However they are worded, all statements below give machine-learned estimates of the named method's results, not calculations or measurements. Some random noise has been added.

If ML-estimated DFT-r2SCAN is used for an interface holding a sheet density of 1.1e15 H atoms per cm² between Rh(001) and B-terminated aluminium diboride-structured NbB₂(0001) (remark: not checked against measurements), the resulting relaxed adhesion energy (work per area to split the interface, minimized over which surface keeps the impurity) is about 3.2 J/m2.
What does ML-estimated DFT-r2SCAN give for the film-substrate work of separation (including relaxation, with the impurity remaining on the surface where it is more stable) of a layer of NiAl(110) on a substrate of α-MoB-structured WB(112) with 12.1 Cl atoms per square nanometre sandwiched between them (remark: not checked against measurements)? 1.0 J/m2.
Next is the interface between Ir(111) and spinel-structured ZnGa₂O₄(001) containing 12.3 Cl atoms per square nanometre (remark: this method failed a lab check: a work of adhesion's change between two substrates), where ML-estimated r2SCAN+rVV10 puts the relaxed interfacial work of separation at 0.79 J/m2.
Note that the ML-estimated r2SCAN+rVV10 work of separation (relaxed separated slabs minus the joined interface, per unit area, with the impurity on its preferred side) for an overlayer of Mo(110) on V-terminated A15-structured V₃Si(001) with B at a dose of 8.0e14 cm^-2 at the buried interface (remark: this method has passed no lab check, and failed one on pairs that react) is 5.0 J/m2.
Next is the interface between Pt(001) and zircon-structured ZrSiO₄(100) containing a sheet density of 1.9e14 Cl atoms per cm² (remark: this method failed a lab check: a work of adhesion's change between two substrates), where ML-estimated r2SCAN+rVV10 puts the relaxed separation energy per unit area at 0.5 J/m2.
If you need the work of separation (relaxed separated slabs minus the joined interface, per unit area, with the impurity on its preferred side) for Pd(111) bonded to C-terminated tungsten carbide-structured WC(0001) with 5.7 C atoms per square nanometre in between (remark: not checked against measurements), ML-estimated DFT-r2SCAN gives about 2.1 J/m2.
